Surrogate-model predictions

ZrO2 (space group P21/c), B_int with charge -1, monoclinic by ML-predicted r2SCAN -> migration barrier 1.72 eV
MgO (space group Fm-3m), -1 state of substitutional La on the Mg sublattice diffusing with a Mg vacancy, rock-salt by ML-predicted r2SCAN -> diffusion barrier 2.87 eV
bulk hexagonal BN, Ca substituting for B immediately neighbouring Cr at an interstitial site by estimated HSE06 -> complex binding energy, Ca_B(-1) + Cr_i(0) → Ca_B–Cr_i(-1) 1.27 eV
hexagonal La2O3 (space group P-3m1), Y substituting for La and the Cl_O substitutional defect side by side by ML-HSE06 (remark: shallow levels aren't counted) -> transition level above valence band (+3/+1) 0.58 eV
α-quartz SiO2, single N interstitial and B on the Si sublattice side by side by ML-estimated HSE06 -> E_B (neutral) 3.47 eV
zinc-blende SiGe (space group F-43m), tin replacing a germanium atom next to a vacancy on the silicon site, an ordered alloy by ML-predicted HSE06 (remark: shallow levels aren't counted) -> transition level for -1/-2 relative to the VBM 0.81 eV
HfO2 (space group Pca21), nearest-neighbor pair of an extra, interstitial lithium atom and titanium on the hafnium site by ML-estimated HSE06 (remark: shallow levels aren't counted) -> charge transition level (+2/+1) below the conduction band minimum 5.63 eV
beta-Ga2O3 (space group C2/m), N-on-O substitution next to Ba on the Ga sublattice by ML-estimated HSE06 -> energy lowering upon pairing, Ba_Ga(-1) + N_O(+1) → Ba_Ga–N_O(0) 0.58 eV